Machine-learning estimates, not calculations

crystal	functional	remark	result
rhombohedral TlSbTe2(0001) on top of tetragonal MnO2(101)	ML-estimated r2SCAN+rVV10	-	work of separation per unit area 0.61 J m-2
Fm-3m ZrB12(110) on Fm-3m YH2(110)	ML-estimated r2SCAN+rVV10	-	work of separation per unit area 3.3 J m-2
Pnma TiB(101) on I4/m Hf5Te4(110)	ML-estimated r2SCAN+rVV10	-	work of separation per unit area 2.11 J m-2
Imm2 Cu2GeTe3(121) on I4122 CdAs2(110)	ML-estimated r2SCAN+rVV10	this method failed a lab check: work of separation	work of separation per unit area 0.8 J m-2
cubic ErSb(100) on top of rhombohedral perovskite CsGeI3(11-20)	ML-estimated r2SCAN+rVV10	this method failed a lab check: work of separation	work of separation per unit area 0.38 J m-2
interface between Hf(0001) and Bi2O3(−101) (bismite type)	ML-estimated r2SCAN+rVV10	this method failed a lab check: a work of adhesion's change between two substrates	interface separation energy 3.01 J m-2
P63/mmc InSe(0001) on Pmc21 ScAlN2(010) [wurtzite (10-10)]	ML-estimated r2SCAN+rVV10	-	work of separation per unit area 0.67 J m-2
cubic Laves phase NdMg2(100) on top of tetragonal CdSiAs2(101)	ML-estimated r2SCAN+rVV10	this method failed a lab check: work of separation	work of separation per unit area 1.8 J m-2
tetragonal Nb5Te4(100) on top of cubic LaZn(110)	ML-estimated r2SCAN+rVV10	-	work of separation per unit area 1.03 J m-2
tetragonal Fe2B(101) on top of tetragonal FePt(001)	ML-estimated r2SCAN+rVV10	-	work of separation per unit area 4.16 J m-2
Pm-3m Pd3Sn(110) on I41/a ZrGeO4(112)	ML-estimated r2SCAN+rVV10	this method failed a lab check: work of separation	work of separation per unit area 1.46 J m-2
tetragonal NbPd3(101) on top of β-Ta2N(11-2-1)	ML-estimated r2SCAN+rVV10	-	work of separation per unit area 4.11 J m-2
rhombohedral BaTiF6(10-10) on top of orthorhombic Ag2BaSnS4(001)	ML-estimated r2SCAN+rVV10	-	work of separation per unit area 0.49 J m-2
Fm-3m Ni(111) on C2/m SrBi2O4(100)	ML-estimated r2SCAN+rVV10	this method failed a lab check: work of separation	work of separation per unit area 0.86 J m-2
half-Heusler NbFeSb(110) on top of tetragonal CuGaS2(110)	ML-estimated r2SCAN+rVV10	-	work of separation per unit area 1.45 J m-2
anti-ThCr2Si2-type Gd2BiO2(001) on top of MgCu2-type ZrW2(111)	ML-estimated r2SCAN+rVV10	-	work of separation per unit area 3.35 J m-2
cubic Ir(100) on top of tetragonal BaCu2O2(100)	ML-estimated r2SCAN+rVV10	this method failed a lab check: work of separation	work of separation per unit area 1.98 J m-2
face-centered cubic Pd(111) on top of tetragonal TaMoN(001)	ML-estimated r2SCAN+rVV10	-	work of separation per unit area 2.9 J m-2
tetragonal Nb3Si2(100) on top of hexagonal Hf2S(10-12)	ML-estimated r2SCAN+rVV10	-	work of separation per unit area 4.37 J m-2
cubic CoAl(111) on top of orthorhombic HfTe5(010)	ML-estimated r2SCAN+rVV10	-	work of separation per unit area 1.86 J m-2
orthorhombic Sr3GeO(100) on top of α-Ge3N4(10-10)	ML-estimated r2SCAN+rVV10	-	work of separation per unit area 2.9 J m-2
I-42d AgAlS2(101) on Ia-3 Mg3P2(110)	ML-estimated r2SCAN+rVV10	-	work of separation per unit area 1.24 J m-2
interface between NiAl(110) and Nb2O5(100) (B-type pentoxide type)	ML-estimated r2SCAN+rVV10	this method failed a lab check: a work of adhesion's change between two substrates	interface separation energy 0.98 J m-2
tetragonal Ba2CaWO6(112) on top of orthorhombic SrHfO3(001)	ML-estimated r2SCAN+rVV10	-	work of separation per unit area 3 J m-2
Cmcm BaPdS2(110) on R-3m YOF(0001)	ML-estimated r2SCAN+rVV10	-	work of separation per unit area 0.31 J m-2
R-3m PtTe(0001) on Pm-3m MgAu(111)	ML-estimated r2SCAN+rVV10	-	work of separation per unit area 1.08 J m-2
interface between Ca(111) and Sb2O3(100) (valentinite type)	ML-estimated r2SCAN+rVV10	this method failed a lab check: a work of adhesion's change between two substrates	interface separation energy 0.76 J m-2
rutile-type IrO2(100) on top of cubic Li2Te(111)	ML-estimated r2SCAN+rVV10	this method failed a lab check: work of separation	work of separation per unit area 1.04 J m-2
D8m W5Si3(100) on top of trigonal BaMg2Bi2(10-11)	ML-estimated r2SCAN+rVV10	this method failed a lab check: work of separation	work of separation per unit area 1.42 J m-2
L12 NbRh3(110) on top of cubic HfRu(110)	ML-estimated r2SCAN+rVV10	-	work of separation per unit area 4.7 J m-2
hexagonal Ho(10-10) on top of tetragonal Cr5B3(001)	ML-estimated r2SCAN+rVV10	-	work of separation per unit area 4.25 J m-2
tetragonal Hf2Ge(112) on top of hexagonal BeO(0001)A	ML-estimated r2SCAN+rVV10	this method failed a lab check: work of separation	work of separation per unit area 2.38 J m-2